Machine-learning estimates, not calculations

[ML-estimated r2SCAN+rVV10] film of WC(11-20) on ScAl3N4(010) [wurtzite (11-20)] (remark: this method failed a lab check: work of separation): W_sep = 2.76 J m⁻²
[ML-estimated r2SCAN+rVV10] film of TmOI(001) on BaMoO4(001): W_sep = 0.33 J m⁻²
[ML-estimated r2SCAN+rVV10] film of NiSb2(110) on CoSn2(101): W_sep = 1.67 J m⁻²
[ML-estimated r2SCAN+rVV10] ZnO(11−20) (wurtzite type) covered by Sr(001) (remark: this method failed a lab check: a work of adhesion's change between two substrates): W_sep = 1.45 J m⁻²
[ML-estimated r2SCAN+rVV10] film of TaS2(0001) on BaMoO3(100): W_sep = 1.71 J m⁻²
[ML-estimated r2SCAN+rVV10] film of K2Te(110) on Li3Sb(110): W_sep = 0.45 J m⁻²
[ML-estimated r2SCAN+rVV10] Fd-3m La2Sn2O7(100) on P63mc GaN(11-20): W_sep = 1.62 J m⁻²
[ML-estimated r2SCAN+rVV10] film of CoSi2(110) on t-ZrO2(001) (remark: this method failed a lab check: work of separation): W_sep = 1.46 J m⁻²